Calculated results with some random noise added

Compound, Space group, System, Functional, Remark, Result
monoclinic zirconia, -, N-Ti pair (NO–TiZr), approximate HSE06, -, binding energy E_b for (N_O–Ti_Zr)⁴⁺ from N_O⁴⁺ + Ti_Zr⁰ (positive = bound) 0.85 eV
gallium nitride (GaN), -, As-Si pair (AsN–SiGa), approximate HSE06, -, binding energy E_b for neutral defects (positive = bound) -0.21 eV
ferroelectric orthorhombic hafnium oxide, -, vacancy-vacancy pair (VO–VO), approximate HSE06, -, binding energy E_b for (V_O–V_O)⁰ from V_O⁰ + V_O⁰ (positive = bound) 0.27 eV
α-quartz silica, P3₂21, C-Na pair (C_Si–Naᵢ), approximate HSE06, the host may rearrange around C_Si–Na_i(-1); C_Si–Na_i can rearrange into a lower defect; the host may rearrange around Na_i(-1), binding energy E_b for (C_Si–Naᵢ)⁻ from C_Si⁰ + Naᵢ⁻ (positive = bound) 2.12 eV
4H-silicon carbide, P6₃mc, O-O pair (O_C–Oᵢ), approximate HSE06, -, binding energy E_b for (O_C–Oᵢ)²⁺ from O_C²⁺ + Oᵢ⁰ (positive = bound) 0.71 eV
diamond (carbon), -, As-Mg pair (AsC–MgC), approximate HSE06, -, binding energy E_b for (As_C–Mg_C)⁰ from As_C⁺ + Mg_C⁻ (positive = bound) 2.3 eV